Approximate values from a learned model for known or invented materials (not calculations)

a-SnGaZnO<sub>x</sub> (Sn:Ga:Zn = 45:45:10)
functional: ML-DFT-r2SCAN
remark: a learned potential made the glass
total dielectric constant (electronic + ionic): 13.4

a-In–As–Se (15 at.% In, 19 at.% As and 66 at.% Se)
functional: ML-DFT-r2SCAN
remark: a learned potential made the glass
total dielectric constant (electronic + ionic): 14.9